Estimates for ideal, clean interfaces

I4/mcm Ni2B(110) on F-43m InP(111)A was studied in ML-predicted r2SCAN+rVV10 (remark: this method failed a lab check: work of separation), where its work of interfacial separation equals 2.86 J m⁻².

tetragonal ZrS(001) on a cubic Si(100) substrate was studied in ML-predicted r2SCAN+rVV10 (remark: this method failed a lab check: work of separation), where its work of interfacial separation equals 0.91 J m⁻².

P63/mmc Sm(0001) on P63/mmc Ti3SiC2(0001) was studied in ML-predicted r2SCAN+rVV10, where its work of interfacial separation equals 3.51 J m⁻².

Within ML-predicted r2SCAN+rVV10, Na(110) on Pd2Si(10−11) (Fe2P structure) (remark: this method has passed no lab check, and failed one on pairs that react) is found to have a work of separation (WoS) of 1.54 J m⁻².

cubic NiAl(110) on an orthorhombic Sr$_2$PdO$_3$(001) substrate was studied in ML-predicted r2SCAN+rVV10 (remark: this method failed a lab check: work of separation), where its work of interfacial separation equals 1.4 J m⁻².

Within ML-predicted r2SCAN+rVV10, rhombohedral Sb(0001) on a B1 NaI(100) substrate (remark: this method failed a lab check: work of separation) is found to have a work of interfacial separation of 0.2 J m⁻².

Cmcm Hf3AlN(001) on Fd-3m LaPt2(110) was studied in ML-predicted r2SCAN+rVV10, where its work of interfacial separation equals 3.37 J m⁻².

NaTl-type LiGa(111) on an orthorhombic V$_6$Si$_5$(011) substrate was studied in ML-predicted r2SCAN+rVV10, where its work of interfacial separation equals 1.72 J m⁻².

kagome CoSn(10$\bar{1}$0) on an α-GaGeTe(0001) substrate was studied in ML-predicted r2SCAN+rVV10 (remark: this method failed a lab check: work of separation), where its work of interfacial separation equals 0.75 J m⁻².

Within ML-predicted r2SCAN+rVV10, a Ca(111)/N-terminated antiperovskite-type Ti$_3$AlN(111) stack (remark: this method has passed no lab check, and failed one on pairs that react) is found to have a work of separation (WoS) of 2.2 J m⁻².

Within ML-predicted r2SCAN+rVV10, tetragonal Fe$_2$B(001) on a CsCl-type TbZn(110) substrate is found to have a work of interfacial separation of 3.5 J m⁻².

orthorhombic Nb$_3$B$_4$(001) on a tetragonal InGaSb$_2$(001) [zincblende (100)] substrate was studied in ML-predicted r2SCAN+rVV10 (remark: this method failed a lab check: work of separation), where its work of interfacial separation equals 2.72 J m⁻².

Within ML-predicted r2SCAN+rVV10, orthorhombic PtSi(011) on a fcc Pt(111) substrate is found to have a work of interfacial separation of 3.59 J m⁻².

Within ML-predicted r2SCAN+rVV10, tetragonal TiAl(110) on a monoclinic Pt$_3$Si(11$\bar{1}$) substrate is found to have a work of interfacial separation of 4.28 J m⁻².

Within ML-predicted r2SCAN+rVV10, hexagonal MnAs(10$\bar{1}$0) on a monoclinic Ti$_8$Se$_3$(001) substrate is found to have a work of interfacial separation of 2.34 J m⁻².

Fm-3m Rb2O(111) on Fm-3m NaCl(100) was studied in ML-predicted r2SCAN+rVV10, where its work of interfacial separation equals 0.21 J m⁻².

cubic LaH$_2$(111) on a marcasite-type NiSb$_2$(010) substrate was studied in ML-predicted r2SCAN+rVV10, where its work of interfacial separation equals 1.52 J m⁻².

Within ML-predicted r2SCAN+rVV10, W(110) on Li-ended LiAlO2(101) (γ-LiAlO2 structure) (remark: this method failed a lab check: a work of adhesion's change between two substrates) is found to have a work of separation (WoS) of 0.92 J m⁻².

C2/m CuAl(11-2) on Fm-3m Ag(110) was studied in ML-predicted r2SCAN+rVV10, where its work of interfacial separation equals 2.19 J m⁻².

Pa-3 MgTe2(110) on Pnma ScAlO3(100) was studied in ML-predicted r2SCAN+rVV10, where its work of interfacial separation equals 1.17 J m⁻².

Within ML-predicted r2SCAN+rVV10, cubic NiMnSb(110) on a cubic Mo$_3$Ge(100) substrate is found to have a work of interfacial separation of 3.02 J m⁻².

delafossite PtCoO$_2$(01$\bar{1}$2) on a hexagonal LiPd(10$\bar{1}$0) substrate was studied in ML-predicted r2SCAN+rVV10, where its work of interfacial separation equals 2.6 J m⁻².

Within ML-predicted r2SCAN+rVV10, TiSi$_2$(111) (Fddd) on a cubic CoGa(110) substrate is found to have a work of interfacial separation of 2.89 J m⁻².

Within ML-predicted r2SCAN+rVV10, chalcopyrite AgAlTe$_2$(103) on a cubic CdSe(110) substrate is found to have a work of interfacial separation of 0.41 J m⁻².

Within ML-predicted r2SCAN+rVV10, hexagonal TaS$_2$(0001) on a tetragonal CdGeAs$_2$(110) substrate (remark: this method failed a lab check: work of separation) is found to have a work of interfacial separation of 0.34 J m⁻².

cubic NaF(100) on a tetragonal Ba$_3$SiO$_5$(001) substrate was studied in ML-predicted r2SCAN+rVV10, where its work of interfacial separation equals 0.39 J m⁻².

Within ML-predicted r2SCAN+rVV10, trigonal B$_2$O$_3$(01$\bar{1}$1) on a cubic CsAu(110) substrate is found to have a work of interfacial separation of 0.42 J m⁻².

orthorhombic Ru$_5$Si$_3$(110) on an ilmenite-type CaSnO$_3$(10$\bar{1}$4) substrate was studied in ML-predicted r2SCAN+rVV10 (remark: this method failed a lab check: work of separation), where its work of interfacial separation equals 1.87 J m⁻².

hexagonal AlB$_2$(0001) on a tetragonal CuAl$_2$(101) substrate was studied in ML-predicted r2SCAN+rVV10, where its work of interfacial separation equals 2.39 J m⁻².

Within ML-predicted r2SCAN+rVV10, cubic TaN(100) on a pyrite-type RuTe$_2$(100) substrate (remark: this method failed a lab check: work of separation) is found to have a work of interfacial separation of 1.97 J m⁻².

tetragonal Ti$_2$N(111) on a tetragonal Cs$_2$HgO$_2$(110) substrate was studied in ML-predicted r2SCAN+rVV10 (remark: this method failed a lab check: work of separation), where its work of interfacial separation equals 3.17 J m⁻².

orthorhombic Hf$_3$AlN(021) on a tetragonal Cu$_2$ZnGeSe$_4$(101) substrate was studied in ML-predicted r2SCAN+rVV10 (remark: this method failed a lab check: work of separation), where its work of interfacial separation equals 2.9 J m⁻².